These calculated values have been blurred a little, so none is exact.

For the migration barrier (in all three dimensions) for interstitial ruthenium (Ru_i) diffusion in TiO2 (titanium(IV) oxide) (I4_1/amd, anatase, +4 charge state, unpaired electrons: 2), the approximate r2SCAN value is about 1.19 eV.
Modelling the β-(Al0.625Ga0.375)2O3–β-(Al0.375Ga0.625)2O3 heterointerface, (001) orientation, at the in-plane lattice constant of β-Al0.75Ga1.25O3 (remark: this method failed a lab check: barrier for holes) with approximate dielectric-dependent hybrid + SOC, one finds that the hole barrier from the first layer into the second is about -0.14 eV.
For Ge on (001) Si with C substitution for either Ge or Si at the interface (1.69×10¹⁴ cm⁻²), approximate r2SCAN gives the energy relative to the main interface site (in place of Ge, in the interior of Ge) as 0.4 eV.
With the approximate HSE06 functional, the metastable transition level below conduction band (+1/0) for an oxygen–yttrium divacancy in cubic yttrium sesquioxide (Ia-3) works out to about 4.88 eV.
If you need the unrelaxed work of separation for the a-HfO2/crystalline HfZrN2 interface, interfacial oxygen 7 nm⁻² (remark: a learned potential made the glass), approximate r2SCAN gives about 4.90 J/m².
At the approximate r2SCAN level, the activation energy of diffusion for diffusion of the Pd_Rh-V_Rh complex in Rh (elemental rhodium) is about 3.42 eV.
What does approximate r2SCAN give for the transition level above valence band (-2/-3) of Y on Al's site next to a vacancy of Al in wurtzite AlN (P63mc) (remark: Y_Al–v_Al can rearrange into a lower defect)? 2.48 eV.
As for In0.625Al0.0625Ga0.3125P/AlAs0.5625P0.4375 on GaAs(001), the hole barrier from the first layer into the second with approximate HSE06 + SOC comes out at about 0.42 eV.
If approximate r2SCAN+rVV10 is used for a film of Pt2Si(100) (I4/mmm) on RbCaF3(100) (Pm-3m) (remark: this method failed a lab check: work of separation), the resulting work of separation is 0.42 J/m².
Going by approximate HSE06, the energy relative to the main interface site (in place of N, in the interior of AlN) for S_N at the AlN/GaN(0001) interface (2.85×10¹⁴ cm⁻²) should be 0.60 eV.
The approximate r2SCAN+rVV10 work of separation for Ag(001)/delafossite-type PtCoO2(01−12) is about 1.3 J/m².
As for a complex of a lanthanum-for-zirconium substitution and a tungsten-for-hafnium substitution in ordered Hf0.5Zr0.5O2 (Pc, chemically ordered alloy), the transition level above valence band (-2/-3) with approximate HSE06 comes out at about 5.1 eV.
